Provenance: each value below was estimated by a machine-learned model emulating the named method, and none was calculated or measured. Some random noise has been added.

Result for Li(110) on TaN-ended ε-Fe2N-type Ta2N(-12-11) with an amount of Cl equivalent to 0.83 ML trapped beneath the film (remark: not checked against measurements), surrogate r2SCAN level, work of adhesion (energy per area to part the interface into relaxed surfaces, leaving the impurity where the energy is lower): 0.8 J/m2.
For Ir(111) in contact with ZnGa2O4(001) (spinel structure) across an interface containing C impurities at 1.3e15 cm⁻² (remark: not checked against measurements), the relaxed work of separation (cost per unit area of detaching the film, with the impurity on the more favourable face) expected from surrogate r2SCAN is about 0.9 J/m2.
The surrogate r2SCAN+rVV10 functional places the work of separation after relaxation for Au(111) bonded to MoN-ended δ-MoN-type MoN(11-20) with 6.3 Ti atoms per square nanometre in between (remark: this method has passed no lab check, and failed one on pairs that react) at 3.9 J/m2.
For the Hf(0001)/anti-CdI2-type Ta2C(01-11) stack with 11.5 atoms of S per square nanometre between the layers (remark: not checked against measurements), the relaxed interfacial work of separation expected from surrogate r2SCAN is about 1.5 J/m2.
The relaxed separation work that surrogate r2SCAN+rVV10 assigns to the Pb(111)-on-AlF3(01-12) (rhombohedral trifluoride structure) interface carrying B at a dose of 8.3e14 cm^-2 (remark: this method failed a lab check: a work of adhesion's change between two substrates) is about 0.14 J/m².
Property: interfacial work of separation; system: the Ni(001)/lithium niobate-type LiTaO3(11-20) boundary decorated with 8.6 Cl atoms per square nanometre (remark: not checked against measurements); surrogate r2SCAN value: 0.1 J/m².
For the interface between RuAl(110) and aluminium diboride-type YB2(10-11) containing Cl impurities at 1.2e15 cm⁻² (remark: not checked against measurements), we find the surrogate r2SCAN relaxed separation work (lower of the values for leaving the impurity on the film or on the substrate) to be about 0.4 J/m2.
The surrogate r2SCAN+rVV10 value of the interfacial work of separation (both surfaces relaxed, impurity retained by the one that binds it more strongly) for CrB-type VB(111) covered first with 2.3 atoms/nm² of H and then with Sc(0001) (remark: this method has passed no lab check, and failed one on pairs that react) is 3.8 J/m².
Surrogate r2SCAN+rVV10 predicts the relaxed work of adhesion for CuPd(110) deposited over N at an areal density of 9.9 nm^-2 on LaAlO3(10-14) (rhombohedral perovskite structure) (remark: this method failed a lab check: a work of adhesion's change between two substrates) to be 0.4 J/m2.
The surrogate r2SCAN+rVV10 prediction for the relaxed work of adhesion of Nb-ended NbB2(0001) (aluminium diboride structure) covered first with 2/3 ML of H and then with Cu(111) (remark: this method has passed no lab check, and failed one on pairs that react) is about 2.5 J/m2.
The value we adopt for the surrogate r2SCAN interfacial work of separation of the Pd(111)/delafossite-type PtCoO2(01-12) junction incorporating 12.6 atoms/nm² of O (remark: not checked against measurements) is about 1.3 J/m².
The relaxed separation work (lower of the values for leaving the impurity on the film or on the substrate) obtained with surrogate r2SCAN for an overlayer of Cr(110) on rock salt-type MgO(110) with 0.25 ML of B at the buried interface (remark: not checked against measurements) is 2.61 J/m².
Next is Li(110) on B-ended TiB2(0001) (aluminium diboride structure) with S at 1.11 monolayer coverage where the two meet (remark: this method has passed no lab check, and failed one on pairs that react), where surrogate r2SCAN+rVV10 puts the interfacial work of separation at 0.4 J/m2.
